Surrogate-model predictions

According to ML-estimated DFT-HSE06, the Ca(Si)–P(Si) center in sinoite (disilicon dinitride oxide) has a pairing energy for (Ca(Si)–P(Si)) (q = 0) formed from Ca(Si) (q = -1) + P(Si) (q = +1) (energy released on pairing) of 1.48 eV.
According to estimated DFT-HSE06, the Mg(C)–Se(Si) center in 3C-silicon carbide (F-43m) has a pairing energy for (Mg(C)–Se(Si)) (q = +1) formed from Mg(C) (q = -1) + Se(Si) (q = +2) (energy released on pairing) of 2.6 eV.
At the estimated DFT-r2SCAN level, interstitial chromium diffusion in wurtzite aluminum nitride (2+ charge state) shows a migration barrier of 2.36 eV.
According to ML-DFT-HSE06, the complex formed by a substitutional tin dopant and vanadium at an interstitial site in diamond cubic silicon has a pairing energy for neutral pair from neutral constituents (energy released on pairing) of 0.12 eV.
At the ML-estimated DFT-HSE06 level, the Vac(Ge)–C(i) center in zinc-blende Si0.5Ge0.5 (atomically ordered alloy) shows a pairing energy for (Vac(Ge)–C(i)) (q = +1) formed from Vac(Ge) (q = 0) + C(i) (q = +1) (energy released on pairing) of 3.06 eV.
At the surrogate DFT-r2SCAN level, Ru migration by the interstitial mechanism in BN (F-43m) (zinc-blende, charge +2) shows a migration barrier of 3.1 eV.
At the ML-predicted DFT-HSE06 level, the Ca(Mo)–Mn(Mo) center in 2H-molybdenum disulfide (remark: shallow levels aren't counted) shows a trap level E_t − E_v (0/-1) of 0.22 eV.
According to ML-DFT-r2SCAN, interstitial platinum diffusion in zircon-type ZrSiO4 (2+ charge state) has a migration barrier of 1.07 eV.
At the ML-estimated DFT-HSE06 level, the C(O)–Te(O) center in hexagonal lanthanum oxide (P-3m1) (remark: shallow levels aren't counted) shows a trap level E_t − E_v (+6/+4) of 2.6 eV.
At the ML-estimated DFT-HSE06 level, the Ag(Ga)–Mg(Ga) center in zinc-blende gallium arsenide (F-43m) shows a pairing energy for (Ag(Ga)–Mg(Ga)) (q = -2) formed from Ag(Ga) (q = -1) + Mg(Ga) (q = -1) (energy released on pairing) of -0.16 eV.
According to estimated DFT-r2SCAN, Br migration by the vacancy mechanism in HfSiO4 (I41/amd) (zircon-type, on O's site, paired with a vacancy of O, charge +3) has a migration barrier of 3.18 eV.
According to ML-estimated DFT-HSE06, interstitial gallium diffusion in bulk 2H-tungsten disulfide (1+ charge state) has a migration barrier of 1.36 eV.
At the estimated DFT-HSE06 level, the Al(Zn)–Ge(Zn) center in wurtzite zinc oxide (P63mc) (remark: shallow levels aren't counted) shows a trap level E_t − E_v (+3/+2) of 1.93 eV.
According to estimated DFT-HSE06, the As(O)–Ge(Y) center in cubic yttrium oxide (Ia-3) has a pairing energy for neutral pair from neutral constituents (energy released on pairing) of 3.54 eV.
According to estimated DFT-HSE06, the Ca(Ge)–Li(i) center in hexagonal germanium dioxide has a pairing energy for (Ca(Ge)–Li(i)) (q = +1) formed from Ca(Ge) (q = 0) + Li(i) (q = +1) (energy released on pairing) of 0.94 eV.
At the estimated DFT-HSE06 level, the Cl(Te)–Fe(Zn) center in cubic zinc telluride shows a pairing energy for p-type limit, E_F = E_v (energy released on pairing) of 0.25 eV.
According to surrogate DFT-r2SCAN, vacancy-mediated iodine diffusion on the oxygen sublattice in rhombohedral lithium tantalate (3+ charge state) has a migration barrier of 2.57 eV.
At the estimated DFT-r2SCAN level, interstitial vanadium diffusion in polar orthorhombic hafnium oxide (3+ charge state) shows a migration barrier of 2.55 eV.
According to ML-estimated DFT-HSE06, the Ge(Al)–Mn(i) center in alpha-alumina (R-3c) (remark: shallow levels aren't counted) has a trap depth E_c − E_t (+5/+4) of 7.92 eV.
At the ML-predicted DFT-HSE06 level, Sr on Zn's site next to a vacancy of Ga in InGaZnO4 (P2/m) (an ordered alloy) shows a pairing energy for (Sr(Zn)–Vac(Ga)) (q = -3) formed from Sr(Zn) (q = 0) + Vac(Ga) (q = -3) (energy released on pairing) of 0.47 eV.
At the ML-estimated DFT-HSE06 level, the Al(Si)–N(O) center in low quartz (silica) shows a pairing energy for (Al(Si)–N(O)) (q = 0) formed from Al(Si) (q = 0) + N(O) (q = 0) (energy released on pairing) of 1.55 eV.
According to ML-estimated DFT-HSE06, the Se(N)–Ti(Ga) center in wurtzite gallium nitride has a pairing energy for (Se(N)–Ti(Ga)) (q = +2) formed from Se(N) (q = +1) + Ti(Ga) (q = +1) (energy released on pairing) of -0.49 eV.
According to estimated DFT-HSE06, the Mg(Sn)–Vac(O) center in cassiterite (tin dioxide) has a pairing energy for (Mg(Sn)–Vac(O)) (q = +1) formed from Mg(Sn) (q = -1) + Vac(O) (q = +2) (energy released on pairing) of 1.69 eV.
According to surrogate DFT-HSE06, S on O's site next to interstitial Cu in beta-Ga2O3 (C2/m) has a pairing energy for E_F = E_v + E_g/2 (energy released on pairing) of 0.34 eV.
According to ML-DFT-r2SCAN, interstitial titanium diffusion in β-silicon nitride (neutral charge state) has a migration barrier of 0.66 eV.
According to ML-predicted DFT-HSE06, the Br(O)–Sr(Be) center in α-beryllium oxide has a pairing energy for (Br(O)–Sr(Be)) (q = -3) formed from Br(O) (q = -1) + Sr(Be) (q = -2) (energy released on pairing) of 1.17 eV.
According to estimated DFT-HSE06, the Al(C)–Na(i) center in cubic diamond (carbon) has a pairing energy for (Al(C)–Na(i)) (q = +1) formed from Al(C) (q = 0) + Na(i) (q = +1) (energy released on pairing) of 0.82 eV.
At the ML-estimated DFT-HSE06 level, vacancy-mediated selenium diffusion on the fluorine sublattice in fluorite-type calcium fluoride (2- charge state) shows a migration barrier of 3.14 eV.
At the ML-DFT-HSE06 level, the Vac(In)–Cr(i) center in zinc-blende indium phosphide (remark: shallow levels aren't counted) shows a trap level E_t − E_v (0/-1) of 0.47 eV.
According to ML-predicted DFT-HSE06, the Be(i)–F(i) center in zinc-blende ZnSe has a pairing energy for E_F = E_v + E_g/2 (energy released on pairing) of 1.19 eV.
According to ML-DFT-HSE06, the B(Zr)–N(i) center in ordered Hf0.5Zr0.5O2 (Pc) (atomically ordered alloy) (remark: shallow levels aren't counted) has a trap level E_t − E_v (0/-1) of 3.02 eV.
According to estimated DFT-HSE06, the S(O)–N(i) center in monoclinic zirconia has a pairing energy for (S(O)–N(i)) (q = -2) formed from S(O) (q = 0) + N(i) (q = -2) (energy released on pairing) of 0.18 eV.